These calculated values have been blurred a little, so none is exact

Formula  Space group  Case  Functional  Result
m-HfO2  -  substitutional Al on the Hf site with substitutional Zr on the Hf site as its nearest neighbour  approximate HSE06  thermodynamic 0/-1 level above the valence band 1.22 eV
corundum (Al2O3)  -  Mg on Al's site next to Ti on Al's site  approximate HSE06  pair binding energy at total charge -2 0.12 eV
wurtzite GaN  P63mc  one Ga atom in an interstitial position adjacent to Ca substituting for Ga  approximate HSE06  binding energy of the pair in charge state +2 2.63 eV